Calculated results with some random noise added

With approximate HSE06, we obtain for Al migration by the vacancy mechanism in ZnTe (space group F-43m) (zinc-blende, on Zn's site, paired with a vacancy of Zn, charge -1) a migration barrier (in all three dimensions) of 1.68 eV.
Calculations on Mg hopping via vacancies in Sc2O3 (space group Ia-3) (bixbyite, on Sc's site, paired with a vacancy of Sc, charge -4) with approximate r2SCAN (remark: The guest and the vacancy have formal charges of one sign, so they may repel, and be kept together only by the definition) yield a migration barrier (in all three dimensions) of 2.4 eV.
Calculations on Ru migration by the interstitial mechanism in SrTiO3 (space group I4/mcm) (tetragonal, charge +1, unpaired electrons: 1) with approximate HSE06 (remark: The search reached its limit of time before it had tried every likely hop, so a lower path is likelier than usual; The lowest form's or the saddle's largest moves, in the smaller cell and then in HSE06, add up to over 0.8 Å, so HSE06's value is less sure) yield a migration energy (in all three dimensions) of 2.24 eV.
Calculations on diffusion of interstitial vanadium in ZnO (space group P6_3mc, No. 186) (wurtzite, q = +3, unpaired electrons: 2) with approximate DFT-r2SCAN (remark: In r2SCAN a form with the displaced host atom further from the guest, or the host further rearranged, lies up to 0.3 eV below the lowest compact form) yield a migration barrier in all three dimensions of 1.14 eV.